{"formula": "O16Ru3V8Zn", "sg": "C2", "xc": "ML-hybrid DFT (HSE06)", "estimated Eg [eV]": 1.4}
{"formula": "CrCu2Te4 (2L)", "xc": "ML-r2SCAN+rVV10", "remark": "this method failed a lab check", "work of adhesion [J m-2]": 0.39}
{"formula": "LiHf4H5C2N6O7", "sg": "P-1", "xc": "ML-DFT (r2SCAN)", "high-frequency dielectric constant": 3.5}
{"formula": "F4OS4Sr4Y2", "sg": "P-1", "case": "yttrium–strontium anti-site defect pair, charge: 0", "xc": "ML-r2SCAN+rVV10", "antisite pair formation energy (nearby sites) [eV]": 0.7}
{"formula": "ZrPd3 contact to GaP (110)", "xc": "ML-DFT (r2SCAN)", "interfacial energy σ [J m-2]": 1.0}
{"formula": "PPtS3 (20-3) surface", "sg": "C2/m", "case": "from the bulk band edges", "xc": "ML-r2SCAN+rVV10", "ionization energy [eV]": 5.9}
{"formula": "CrO6SnV", "sg": "P1", "xc": "ML-r2SCAN+U", "shear modulus [GPa]": 89}
{"formula": "Li4O5U (231) surface", "sg": "I4/m", "xc": "ML-DFT (r2SCAN)", "ionization energy [eV]": 5.4}
{"formula": "Au (111)/C-ended Ti3AlC (001) (antiperovskite structure) stack", "xc": "ML-r2SCAN+rVV10", "remark": "this method failed a lab check", "interfacial work of separation [J m-2]": 2.9}
{"formula": "Si0.6Al0.4S0.72N0.72–GaN interface", "xc": "ML-r2SCAN with hybrid band edges", "remark": "a learned potential made the glass; this method failed a lab check", "conduction band lineup (insulator measured from the semiconductor) [eV]": 2.3}
{"formula": "1L Sb2Te3 contacted by Hf (0001)", "xc": "ML-r2SCAN+rVV10 with HSE06 band edges", "remark": "this method failed a lab check", "n-SBH [eV]": -0.2}
{"formula": "glassy P2O5–La2O3 (56 mol% P2O5, 44 mol% La2O3)", "xc": "ML-r2SCAN+rVV10", "remark": "a learned potential made the glass", "energy of formation [eV per atom]": -3.1}
{"formula": "NbRh3 contact to CdSe (000-1)", "xc": "ML-DFT (r2SCAN)", "interfacial energy σ [J m-2]": 1.0}
{"formula": "Zn26GaBH18S2Br6", "sg": "P-1", "xc": "ML-r2SCAN+rVV10", "hole effective mass mh* [m_e]": 1.6}
{"formula": "glassy Al2O3–BaO (72.4 mol% Al2O3, 27.6 mol% BaO)", "xc": "ML-r2SCAN+rVV10", "remark": "a learned potential made the glass", "volumetric mass density [g/cm^3]": 3.5}
{"formula": "CsV3O8", "sg": "R-3m", "xc": "ML-DFT (PBEsol)", "shear modulus [GPa]": 21}
{"formula": "cubic BaS (100)/monoclinic AlGa3N4 (010) [wurtzite (11-20)] stack", "xc": "ML-r2SCAN+rVV10 with HSE06 band edges", "valence band lineup (film measured from the substrate) [eV]": 0.1}
{"formula": "RuAl (110)/MgWO4 (010) (wolframite structure) stack", "xc": "ML-r2SCAN+rVV10 with HSE06 band edges", "n-SBH [eV]": 0.7}
{"formula": "Cs4Zr8As9P3O48", "sg": "P-1", "xc": "ML-DFT (r2SCAN)", "estimated Eg [eV]": 4.8}
{"formula": "amorphous Si79Sc17Ti4 oxide", "xc": "ML-DFT (r2SCAN)", "remark": "a learned potential made the glass", "ΔEf [eV per atom]": -3.0}
{"formula": "Al5Be4Fe3O16", "sg": "P-1", "xc": "ML-hybrid DFT (HSE06)", "formation energy [eV per atom]": -2.7}
{"formula": "InPY", "sg": "I212121", "xc": "ML-DFT (r2SCAN)", "remark": "without LO-TO splitting", "highest phonon wavenumber at q = 0 (without LO–TO splitting) [cm^-1]": 297}
{"formula": "junction between AgSbO3 and Ba0.5Sr0.5HfO3, coherently strained to (001)-oriented SrTiO3", "xc": "an ML model of a dielectric-dependent hybrid+SOC", "remark": "this method failed a lab check", "conduction band lineup (second layer measured from the first layer) [eV]": 3.9}
{"formula": "1L α-In2Se3 (tetrahedral In down) contacted by IrTe2", "xc": "ML-r2SCAN+rVV10 with HSE06 band edges", "remark": "this method failed a lab check", "n-SBH [eV]": 1.0}